Learned estimates of DFT results for possibly hypothetical materials (not simulated directly)

Calculations on Ga2La3Si2 (C2/m) with ML-r2SCAN yield a resistivity times mean free path of 27 ×10⁻¹⁶ Ω m².